# Neural-network predictions for possibly hypothetical materials (not simulated directly)

* a-W₀.₈₂B₀.₀₉Zr₀.₀₉: ML-DFT (r2SCAN) (remark: a learned potential made the glass) density 16.30 g/cm³
* CuSc2S4 (space group Fd-3m): ML-DFT (r2SCAN) (remark: without LO-TO splitting) highest zone-center phonon frequency 365 cm-1
* YCo₅Si₃ (yttrium cobalt silicide) (space group P6₃/m), neutral v_Si center, Si-rich growth conditions: ML-DFT (r2SCAN) formation energy 3.12 eV
* lithium orthogermanate (space group Cmcm), Mg_Li center, under the most favorable growth conditions for the defect: ML-r²SCAN with HSE06 band edges (remark: further charges may be stable) formation energy with Fermi level in mid gap 0.24 eV
* CaO-BaO-SiO<sub>2</sub> glass (33 mol% BaO and 27 mol% SiO<sub>2</sub>, balance CaO): ML-r²SCAN+rVV10 (remark: a learned potential made the glass) formation energy -3.20 eV/atom
* boron arsenide (space group P6₃/mmc), O_As center: ML-PBE0 (remark: further charges may be stable) transition level above valence band (0/-1) 1.03 eV
* Mg5Al7ZnPd (space group P4/mbm): ML-DFT (r2SCAN) phonon-limited resistivity at 300 K 12.9 μΩ cm
* K₂ZnSnSe₄ (potassium zinc tin selenide) (space group I4̄2m): ML-DFT (r2SCAN) mean lattice thermal conductivity with one isotope of each element at 300 K by the Boltzmann equation in r2SCAN 1.66 W/(m K)